rhombohedral Bi6Pd12Sb (R-3, No. 148), (0001) slab
functional: ML-r²SCAN
workfunction: 4.35 eV

monoclinic Cl6Hg3O2Pu (C2/m, No. 12)
functional: ML-r2SCAN+rVV10
m_h*: 2.36 m_0

triclinic Mg5Mo4O24Re2 (P-1, No. 2)
functional: ML-r²SCAN
low-frequency dielectric constant: 5.86

Cu7Ag3 (P4/mmm)
functional: ML-r²SCAN
plasma frequency: 8.39 eV

rhombohedral Cd4Hg3S3Se4 (R3m, No. 160), at 300 K
functional: ML-r2SCAN+rVV10
lattice thermal conductivity without isotope scattering: 0.71 W/m-K

amorphous Te19Ga19Se62
functional: an ML model of a learned potential
specific mass: 4.76 g/cm^3

rhombohedral RbS6Sn4Tl3 (R3, No. 146)
functional: ML-r²SCAN
r2SCAN high-frequency relative permittivity: 7.68

a-Si0.6Ta0.4Ox
functional: ML-HSE
remark: a learned potential made the glass
estimated E_g (with band tails): 5.19 eV

monoclinic LuN3Sc2 (Cm, No. 8)
functional: ML-r²SCAN
heat of formation: -2.11 eV per atom

monoclinic CaNb2O9Sr3 (P2/m, No. 10)
functional: ML-r2SCAN+U and HSE06
electronic dielectric constant: 4.02

triclinic LiC5H3O4Se2·H2O (P1, No. 1)
functional: ML-r2SCAN and r2SCAN+rVV10
low-frequency dielectric constant: 5.38

trigonal Au7Ba3Mn4RhSr6 (P3m1, No. 156), (11-20) slab
functional: ML-r²SCAN
workfunction: 2.61 eV

monoclinic ordered TiTe0.5S1.5 (Pm, No. 6)
functional: ML-r2SCAN+rVV10
plasma frequency: 1.45 eV

orthorhombic SrGe (strontium monogermanide) (Cmcm, No. 63), interchange of one Ge atom and one Sr atom, charge: 0
functional: ML-r²SCAN
E_f (close antisite pair): 5.05 eV

ZnCr2O4 (Fd-3m), (100) surface
functional: ML-r2SCAN+U+rVV10
E_surf: 2.09 J m-2

monoclinic Bi9I2InO34Sb8 (P21/c, No. 14)
functional: ML-r2SCAN+rVV10
Tr(κ_L)/3 of the isotopically pure material at room temperature (BTE, r2SCAN functional): 1.92 W/m-K

trigonal Mn4Nb2O9 (P-3c1, No. 165)
functional: ML-HSE
electronic dielectric constant: 4.58

1L ZrNCl/TiS2 interface
functional: ML-r2SCAN+rVV10 with HSE06 band edges
remark: this method failed a lab check
electron barrier height: 1.37 eV

Sn(100) deposited on B-type pentoxide-type Ta2O5(100)
functional: ML-r2SCAN+rVV10 with HSE06 band edges
electron barrier height: 0.47 eV

rhombohedral B6Ba7O18Pt (R-3, No. 148), (11-20) slab
functional: an ML model of the study of adsorption in HSE06 (starting from r2SCAN's structures)
DFT-HSE06 adsorption energy of atomic hydrogen: -0.37 eV

orthorhombic C2NZn6 (Cmcm, No. 63), (001) slab
functional: ML-r²SCAN
workfunction: 4.25 eV

tetragonal NiO6Sr2Te (I4/m, No. 87), (001) slab, from the bulk band edges
functional: ML-HSE
VBM depth below vacuum: 5.15 eV

glassy ZnSnInOx (Zn:Sn:In = 43:29:28)
functional: ML-r2SCAN+rVV10
remark: a learned potential made the glass
gravimetric density: 6.39 g/cm^3

RbBaHgSb (P4/mmm)
functional: ML-r²SCAN
Tr(κ_L)/3 of the isotopically pure material at room temperature (BTE, r2SCAN functional): 0.56 W/m-K